Estimates for ideal, clean interfaces

P63/mmc Mg(10-10) on Fd-3m NdMg2(100) by ML-predicted r2SCAN+rVV10 → interfacial work of separation 1.56 J m-2
film of Ba<sub>3</sub>P<sub>2</sub>O<sub>8</sub>(01-15) on barium orthovanadate (01-15) by ML-predicted r2SCAN+rVV10 → interfacial work of separation 1.62 J m-2
film of Ti<sub>3</sub>Ge(101) on SrAg<sub>5</sub>(0001) by ML-predicted r2SCAN+rVV10 → interfacial work of separation 2.33 J m-2
film of scandium fluoride (110) on zirconium trisulfide (001) by ML-predicted r2SCAN+rVV10 → interfacial work of separation 0.15 J m-2
P-6m2 NbN(10-10) on P63/mmc Tm(0001) by ML-predicted r2SCAN+rVV10 → interfacial work of separation 3.91 J m-2
film of VRh<sub>3</sub>(110) on Mo<sub>2</sub>GaC(0001) by ML-predicted r2SCAN+rVV10 → interfacial work of separation 5.22 J m-2
film of tantalum hemicarbide (01-11) on copper germanium telluride (010) by ML-predicted r2SCAN+rVV10 → interfacial work of separation 1.88 J m-2
potassium(110)/β-gallia-structured gallium oxide (100) interface by ML-predicted r2SCAN+rVV10 (remark: this method failed a lab check: a work of adhesion's change between two substrates) → interfacial work of separation 0.77 J m-2
film of TmTl(111) on dihafnium sulfide (10-10) by ML-predicted r2SCAN+rVV10 → interfacial work of separation 1.98 J m-2
film of copper vanadium selenide (110) on aluminum fluoride (10-14) by ML-predicted r2SCAN+rVV10 → interfacial work of separation 0.53 J m-2
Cmcm CrB(010) on F-43m InP(110) by ML-predicted r2SCAN+rVV10 (remark: this method failed a lab check: work of separation) → interfacial work of separation 2.85 J m-2
platinum(111)/vanadium monoboride (111) interface by ML-predicted r2SCAN+rVV10 (remark: this method has passed no lab check, and failed one on pairs that react) → interfacial work of separation 4.87 J m-2